Estimates, from a fitted model

Columns: ML-estimated Young's modulus [GPa]; ML-estimated bulk modulus [gigapascals]; ML-estimated thermal conductivity [W/m·K]
Sc0.92Ti0.08N0.935 382 218 14.8
Ti0.8W0.2C 502 271 28.9
Sc3O 128 94 5.3
Ti2Ba3Se7 (space group P4_2/mnm, tetragonal) 53 45.0 0.406
Ag2V 110 110 22.6
Mg0.029Al0.695Ni2.92Ge0.356 209 175 18.0
Cr0.43Pt0.57Te2 67 46.0 2.29
Rh2.3Ag1.7 170 171 49.0